Machine-learning estimates, not calculations

Crystal; Method; Remark; Result
Nb(110) grown on CaTi2O4(010); estimated r2SCAN+rVV10; -; ideal work of separation (W_sep) 2.8 J/m^2
SrHg(110) grown on cubic La2O3(110); estimated r2SCAN+rVV10; this method failed a lab check: work of separation; ideal work of separation (W_sep) 1.18 J/m^2
I-43m Pd16S7(110) on Pm-3m YZn(100); estimated r2SCAN+rVV10; -; ideal work of separation (W_sep) 4.25 J/m^2
Pb(111) grown on Cu(111); estimated r2SCAN+rVV10; -; ideal work of separation (W_sep) 1.96 J/m^2
Ti2N(210) grown on Ti2AlC(0001); estimated r2SCAN+rVV10; -; ideal work of separation (W_sep) 4.4 J/m^2
TbHg(100) grown on Nb(110); estimated r2SCAN+rVV10; -; ideal work of separation (W_sep) 3.04 J/m^2
YSb(100) grown on NdMg2(111); estimated r2SCAN+rVV10; -; ideal work of separation (W_sep) 1.38 J/m^2
CsN3(112) grown on TiO2(100) (P4_2/mnm); estimated r2SCAN+rVV10; -; ideal work of separation (W_sep) 0.56 J/m^2
TaN(10-10) (P-6m2) grown on ZnF2(110); estimated r2SCAN+rVV10; this method failed a lab check: work of separation; ideal work of separation (W_sep) 0.96 J/m^2
Ni3Si(100) grown on tetragonal BaTiO3(100); estimated r2SCAN+rVV10; this method failed a lab check: work of separation; ideal work of separation (W_sep) 2.49 J/m^2
Pm-3m LaSn3(100) on P63/m Nb3Se4(10-10); estimated r2SCAN+rVV10; -; ideal work of separation (W_sep) 1.41 J/m^2
Na(110) on AlF3(10−10); estimated r2SCAN+rVV10; this method failed a lab check: a work of adhesion's change between two substrates; separation work 0.84 J/m^2
bcc W(110) grown on TlInSe2(100); estimated r2SCAN+rVV10; this method failed a lab check: work of separation; ideal work of separation (W_sep) 1.85 J/m^2
Mo3Ge(111) grown on YPO4(100); estimated r2SCAN+rVV10; this method failed a lab check: work of separation; ideal work of separation (W_sep) 1.23 J/m^2
Ir(110) grown on cubic GaN(110); estimated r2SCAN+rVV10; this method failed a lab check: work of separation; ideal work of separation (W_sep) 2.94 J/m^2
SiTe2(0001) grown on YCu5(10-10); estimated r2SCAN+rVV10; -; ideal work of separation (W_sep) 2.15 J/m^2